Predictions of a model fitted to DFT.

We ran an ML model of a learned potential on melt-quenched amorphous Al-Ge-O-N (cation ratio Al:Ge = 52:48, N/(N+O) = 0.29) and found that its density (d) is 3.52 g/cm^3.
When amorphous Si87Y13 oxynitride with 40% N is calculated with an ML model of a learned potential, the density (d) is 3.01 g/cm^3.
We ran an ML model of a learned potential on amorphous Ga40Al9Se34Te17 and found that its density (d) is 4.61 g/cm^3.
We ran an ML model of a learned potential on amorphous La59Si30Ti11 oxide and found that its density (d) is 5.07 g/cm^3.
We ran an ML model of a learned potential on melt-quenched amorphous Y-Si-O-N (cation ratio Y:Si = 56:44, N/(N+O) = 0.16) and found that its density (d) is 4.19 g/cm^3.
When melt-quenched amorphous As–Te–Se (20 at.% As, 25 at.% Te and 55 at.% Se) is calculated with an ML model of a learned potential, the density (d) is 4.69 g/cm^3.
We ran an ML model of a learned potential on amorphous Al65Mg22As13 oxide and found that its density (d) is 3.07 g/cm^3.
When melt-quenched amorphous As–Sb–Te–Se (26 at.% As, 20 at.% Sb, 38 at.% Te and 16 at.% Se) is calculated with an ML model of a learned potential, the density (d) is 5.41 g/cm^3.
We ran an ML model of a learned potential on melt-quenched amorphous Ta₀.₄₅Si₀.₃₅Sc₀.₂Ox and found that its density (d) is 4.88 g/cm^3.
We ran an ML model of a learned potential on amorphous Sc56Si40Al4 oxynitride with 12% N and found that its density (d) is 3.24 g/cm^3.
We ran an ML model of a learned potential on melt-quenched amorphous Si₀.₆₃Ta₀.₂₆Al₀.₁₁Ox and found that its density (d) is 3.46 g/cm^3.
We ran an ML model of a learned potential on melt-quenched amorphous Ge–As–Sb–Te–Se (9 at.% Ge, 27 at.% As, 4 at.% Sb, 49 at.% Te and 11 at.% Se) and found that its density (d) is 5.18 g/cm^3.
We ran an ML model of a learned potential on melt-quenched amorphous Ta₀.₃₇Al₀.₃₄Si₀.₂₆Y₀.₀₃Ox and found that its density (d) is 4.50 g/cm^3.
We ran an ML model of a learned potential on melt-quenched amorphous Si-Al-O-N (cation ratio Si:Al = 57:43, N/(N+O) = 0.23) and found that its density (d) is 2.68 g/cm^3.
When melt-quenched amorphous Sr₀.₄₄Si₀.₃₂Mg₀.₂₄Ox is calculated with an ML model of a learned potential, the density (d) is 3.63 g/cm^3.
We ran an ML model of a learned potential on amorphous Sb65Y32Ti3 oxynitride with 28% N and found that its density (d) is 5.18 g/cm^3.
When melt-quenched amorphous Ge–As (36 at.% Ge and 64 at.% As) is calculated with an ML model of a learned potential, the density (d) is 4.79 g/cm^3.
When melt-quenched amorphous Al₀.₄₉Si₀.₃₄Sc₀.₁₇Ox is calculated with an ML model of a learned potential, the density (d) is 2.77 g/cm^3.
When melt-quenched amorphous Ga–Si–Sb–Te (23 at.% Ga, 17 at.% Si, 6 at.% Sb and 54 at.% Te) is calculated with an ML model of a learned potential, the density (d) is 4.79 g/cm^3.
We ran an ML model of a learned potential on melt-quenched amorphous Si–As–S (5 at.% Si, 33 at.% As and 62 at.% S) and found that its density (d) is 2.72 g/cm^3.
We ran an ML model of a learned potential on amorphous Se26Si7S67 and found that its density (d) is 2.44 g/cm^3.
When melt-quenched amorphous Si-Sr-Ta-Ti-O-N (cation ratio Si:Sr:Ta:Ti = 61:19:17:3, N/(N+O) = 0.14) is calculated with an ML model of a learned potential, the density (d) is 3.82 g/cm^3.
We ran an ML model of a learned potential on melt-quenched amorphous Ge–Sb–Te (31 at.% Ge, 5 at.% Sb and 64 at.% Te) and found that its density (d) is 5.48 g/cm^3.
We ran an ML model of a learned potential on amorphous Si40Y36Sr24 oxide and found that its density (d) is 4.01 g/cm^3.
When melt-quenched amorphous Sr-Si-Al-Ti-O-N (cation ratio Sr:Si:Al:Ti = 42:34:18:6, N/(N+O) = 0.4) is calculated with an ML model of a learned potential, the density (d) is 3.68 g/cm^3.
We ran an ML model of a learned potential on melt-quenched amorphous Si-Sr-O-N (cation ratio Si:Sr = 82:18, N/(N+O) = 0.22) and found that its density (d) is 2.88 g/cm^3.
We ran an ML model of a learned potential on amorphous gallium-germanium (70 at.% Ga and 30 at.% Ge) and found that its density (d) is 4.79 g/cm^3.
We ran an ML model of a learned potential on melt-quenched amorphous Si–S (11 at.% Si and 89 at.% S) and found that its density (d) is 1.87 g/cm^3.
When melt-quenched amorphous Y₀.₄₉Si₀.₃Ti₀.₂₁Ox is calculated with an ML model of a learned potential, the density (d) is 4.21 g/cm^3.
When amorphous Ti43Al32La21Si4 oxide is calculated with an ML model of a learned potential, the density (d) is 4.44 g/cm^3.
We ran an ML model of a learned potential on melt-quenched amorphous Ga–Te (11 at.% Ga and 89 at.% Te) and found that its density (d) is 5.67 g/cm^3.
We ran an ML model of a learned potential on melt-quenched amorphous Al-Mg-O-N (cation ratio Al:Mg = 55:45, N/(N+O) = 0.21) and found that its density (d) is 2.88 g/cm^3.